Machine-learning estimates, not calculations

tetragonal SrTiO3, Be_Ti-Sc_Ti complex by surrogate HSE06 → complex binding energy with E_F at the host's own trapped hole's level 0.43 eV
ZrO2 (P21/c), palladium migration by the interstitial mechanism, monoclinic, charge +3 by ML-r2SCAN → energy barrier for diffusion (excluding formation) 3.34 eV
4H-SiC (P63mc), nearest-neighbour configuration of interstitial N and one S atom in place of a host Si atom by surrogate HSE06 (remark: shallow levels aren't counted) → transition level above valence band (+2/+1) 0.22 eV
Al2O3 (C2/m), S in interstitial configuration [+2], θ-phase by estimated r2SCAN → energy barrier for diffusion (excluding formation) 0.78 eV
ZnTe (F-43m), H(i) in the -1 charge state, zinc-blende by ML-predicted r2SCAN → migration enthalpy 0.85 eV
anatase (TiO2), Ni interstitial beside Li substituting for Ti by surrogate HSE06 → neutral binding energy 3.82 eV
bixbyite In2O3, B on In's site next to Te on O's site by surrogate HSE06 → binding energy (attraction positive) for B_In(0) + Te_O(+4) → B_In–Te_O(+4) 2.28 eV
o-HfO2 (Pca21), nearest-neighbour configuration of Y substituting for Hf and substitutional Nb on the Hf site by surrogate HSE06 (remark: shallow levels aren't counted) → +1/0 transition level relative to the CBM (downward) 5.63 eV
Y2O3 (Ia-3), Cl substituting O and migrating via a O vacancy in the +3 charge state, bixbyite by surrogate HSE06 → hopping barrier for long-range diffusion 1.52 eV
C (Fd-3m), Fe_C–V_C pair carrying total charge +1, diamond-cubic by ML-estimated r2SCAN → long-range migration barrier 7.91 eV
cubic CaF2, Al on Ca's site next to Be on Ca's site by estimated HSE06 → stabilization energy of the pair in Al_Ca(+1) + Be_Ca(0) → Al_Ca–Be_Ca(+1) 0.45 eV
wurtzite GaN, magnesium atom occupying a gallium site paired with a gallium vacancy by ML-HSE06 (remark: shallow levels aren't counted) → transition level above valence band (-1/-2) 1.76 eV
cubic Sc2O3 (Ia-3), Ca_Sc substitutional defect with the N-on-O substitution as its nearest neighbour by estimated HSE06 → defect-pair binding energy for Ca_Sc(0) + N_O(+4) → Ca_Sc–N_O(+4) 1.1 eV
zinc-blende ZnS, substitutional Ni on the Zn site next to substitutional Ag on the Zn site by ML-HSE06 (remark: shallow levels aren't counted) → transition level below conduction band (0/-1) 2.71 eV
AlN (P63mc), Se migration by the interstitial mechanism, wurtzite, charge +2 by surrogate r2SCAN → diffusion barrier 1.67 eV
HfSiO4 (I41/amd), interstitial Ta carrying total charge +1, zircon-type by surrogate r2SCAN → migration barrier 0.7 eV
Cu2O (Pn-3m), interstitial Ti in charge state 0, cuprite by ML-estimated r2SCAN → migration barrier 0.87 eV
wurtzite BeO (P63mc), nearest-neighbor pair of a V_O vacancy and Ca at a Be site by estimated HSE06 → binding energy (positive if they attract) (Ca_Be(0) + v_O(+2) → Ca_Be–v_O(+2)) 2.55 eV
bulk 2H-WSe2, N_i interstitial beside arsenic at a tungsten site by estimated HSE06 (remark: shallow levels aren't counted) → transition level above valence band (+1/0) 0.44 eV
α-quartz SiO2, Al_Si-N_i complex by surrogate HSE06 (remark: shallow levels aren't counted) → E(+2/+1) − E_VBM 0.38 eV
β-Si3N4, Sb(i) carrying total charge -1 by surrogate HSE06 → migration energy 0.32 eV
rutile SnO2, first-neighbour pair formed by a single Y atom replacing Sn and the Ca-on-Sn substitution by surrogate HSE06 → association energy for Ca_Sn(0) + Y_Sn(-1) → Ca_Sn–Y_Sn(-1) 0.79 eV
germanium, La_Ge-O_i complex by ML-predicted HSE06 → binding energy when E_F lies at the valence band's top 0.91 eV
beta-Ga2O3, F on O's site next to Se on O's site by estimated HSE06 (remark: shallow levels aren't counted) → position of the +5/+3 level above the VBM 0.44 eV